{"formula": "CoTm2O4", "sg": "Fd-3m", "xc": "ML-HSE06", "remark": "4f moments left out", "largest atomic magnetic moment [Bohr magnetons]": 2.60}
{"formula": "BaLuTaO6", "sg": "C2/c", "xc": "ML-r2SCAN", "Young's modulus E [GPa]": 84}